# Predictions of a model fitted to DFT for materials that may not exist

NbCr2/AlGaSb2(110) interface; ML-r²SCAN; interface energy 0.77 J/m^2
crystalline Hf3AgC4 on amorphous Al2O3 with 2 O/nm² between them; ML-r²SCAN (remark: a learned potential made the glass); unrelaxed work of separation 3.11 J/m^2
orthorhombic BaSiO3(001) deposited on cubic CaO(100); ML-r2SCAN+rVV10 with HSE06 band edges; valence band offset of the film with respect to the substrate -1.50 eV
trigonal Ti5Ga5Ni2Pd3Pt5 (P-3m1); ML-r²SCAN; G-modulus 37.5 GPa
amorphous La51Hf42Zr7 oxynitride with 5% N; ML-r²SCAN (remark: a learned potential made the glass); static dielectric constant 23.0
junction between In0.5Ga0.5As0.0625Sb0.9375 and Hg0.125Zn0.125Cd0.3125Mg0.4375Se grown on InP(001); ML-HSE06 + spin-orbit coupling (remark: this method failed a lab check); valence band offset of the first layer with respect to the second layer 1.98 eV
β-Al1.25Ga0.75O3/β-Al1.5In0.5O3 on β-Al0.25Ga1.75O3(010); an ML model of a dielectric-dependent hybrid + spin-orbit coupling (remark: this method failed a lab check); conduction band offset of the second layer with respect to the first layer -0.55 eV
amorphous Te50V50 oxide; ML-r²SCAN (remark: a learned potential made the glass); static dielectric constant 23.0
Ni3Ir on amorphous HfSiO4; ML-r²SCAN (remark: a learned potential made the glass); unrelaxed work of separation 1.13 J/m^2
monoclinic C13H14O3S2 (P21), (102) facet; ML-r²SCAN; ionization potential 5.41 eV
orthorhombic OsP2(101) deposited on cubic CdSe(110); ML-r2SCAN+rVV10 with HSE06 band edges; valence band offset of the film with respect to the substrate 0.83 eV
rhombohedral KTmO2 (R-3m), evaluated at temperature T = 300 K; ML-r²SCAN; κL (isotopically pure) 10.4 W/m-K